Read every value below as a machine-learned estimate of what the stated method would give, not as a calculation or measurement. Some random noise has been added.

System: one Mn atom in an interstitial position at an interface site in the Ca5Au3 (relaxed from COD 1510483)/Ge(111) stack (remark: an idealized interface); functional: ML-estimated r2SCAN; dopant segregation energy: about -0.9 eV.
Estimated segregation energy (energy change on moving the dopant from inside the semiconductor to its most stable interface site) for the Al_i defect at the Zn/Si(110) interface (remark: an idealized interface) (ML-estimated r2SCAN): -2.3 eV.
Note that the ML-estimated r2SCAN best-site segregation energy (interface minus semiconductor interior) for the N interstitial at the interface that Ge(110) forms with Hf3Ge2 (remark: an idealized interface) is -4.6 eV.
ML-estimated r2SCAN interface segregation energy (lowest-energy interface site minus semiconductor bulk site) for PtGe on Si(111) with N at a site normally held by Si at the interface (remark: an idealized interface): -1.3 eV.
ML-estimated r2SCAN predicts the bulk-to-interface transfer energy (dopant energy at the best interface site minus that in the semiconductor) for one Cr atom in an interstitial position in the interfacial region of Rh2Si (Co2Si type)/Si(111) (remark: an idealized interface) to be -1.78 eV.
Density functional theory with ML-estimated r2SCAN puts the bulk-to-interface segregation energy for a single Pt interstitial at the interface of Si(001) with an overlayer of LaGe (remark: an idealized interface) at -2.5 eV.
The ML-estimated r2SCAN value of the solute segregation energy (energy with the dopant at its preferred interface site less that with it in the semiconductor) for one Mo atom in an interstitial position sitting between the Sr film and the Si(111) surface (remark: an idealized interface) is about -1.44 eV.
If ML-estimated r2SCAN is used for Zn at an interstitial site at the interface that Ge(001) forms with NiSi2 (remark: an idealized interface), the resulting segregation energy is about -2.8 eV.
The predicted segregation energy per atom (most stable interface position minus a position inside the semiconductor) for substitutional N placed at the Ni2B-on-Ge(111) interface (remark: an idealized interface), using ML-estimated r2SCAN, is -1.0 eV.
The ML-estimated r2SCAN value of the segregation energy (minimum dopant energy over interface sites minus its energy within the semiconductor) for a single In atom replacing Si at the interface that Si(001) forms with LaC2 (remark: an idealized interface) is about -1.03 eV.
ML-estimated r2SCAN | a single Te atom replacing Si in the interfacial region of Hf2Ga3/Si(110) (remark: an idealized interface) | segregation energy (best interface site versus semiconductor bulk, negative values favour pile-up) | -2.66 eV
In this work, the interface segregation energy for a single B interstitial where Yb meets Si(110) (remark: an idealized interface) at the ML-estimated r2SCAN level is -3.23 eV.
The value we adopt for the ML-estimated r2SCAN best-site segregation energy of the Hf interstitial at the Cd/Si(001) interface (remark: an idealized interface) is -2.0 eV.
In the case of substitutional S at the Ir2Si/Ge(110) interface (remark: an idealized interface), the interfacial dopant segregation energy from ML-estimated r2SCAN is about -2.2 eV.
We report the ML-estimated r2SCAN solute segregation energy (energy with the dopant at its preferred interface site less that with it in the semiconductor) for the Au_i defect in the interfacial region of amorphous Tm0.9Zn0.1O1.45/Ge(001) (remark: an idealized interface; a learned potential made the glass) as -2.92 eV.
If you need the interfacial segregation energy for As on a host lattice site located at the Si(111)/HfGe boundary (remark: an idealized interface), ML-estimated r2SCAN gives -0.8 eV.
ML-estimated r2SCAN | one Ag atom in an interstitial position sitting between the Zr film and the Ge(001) surface (remark: an idealized interface) | segregation energy (energy change on moving the dopant from inside the semiconductor to its most stable interface site) | -2.9 eV
Here the interfacial segregation energy for interstitial Co at the interface between Pd3Pb and SiGe(001) (remark: an idealized interface) is given by ML-estimated r2SCAN as about -2.0 eV.
